Q: What does ML-r2SCAN+rVV10 give for the hexagonal Cr₂AlC(101̄0)/orthorhombic PtO₂(100) interface (remark: this method failed a lab check)?
A: The work of separation is 3.2 J/m^2.

Q: What does ML-r²SCAN give for V in Al at 600 K?
A: The Gibbs energy of GB segregation is -0.2 eV.

Q: What does ML-r²SCAN give for the (101) surface of yttrium iron silicide (YFe₂Si₂) (I4/mmm, No. 139)?
A: The vacuum work function is 3.2 eV.

Q: What does ML-r2SCAN+rVV10 give for the Pd(001)/Ta-terminated TaN(0001) (ε-TaN structure) interface (remark: this method failed a lab check)?
A: The work of separation is 5.9 J/m^2.

Task: estimate the ML-r²SCAN result for Bi16Zr7SnO40 (Cm).
Answer: conduction-band effective mass 0.5 m₀

Q: What does ML-r2SCAN+rVV10 give for Hf(0001)/monolayer HfS₂?
A: The unrelaxed separation energy per unit area is 2.7 J/m^2.

Task: estimate the ML-r²SCAN result for the (213) surface of PtV3 (I4/mmm).
Answer: vacuum work function 4.1 eV

Q: What does ML-r2SCAN+rVV10 give for the cubic PtSn₂(111)/cubic ZrO₂(111) interface (remark: this method failed a lab check)?
A: The work of separation is 0.5 J/m^2.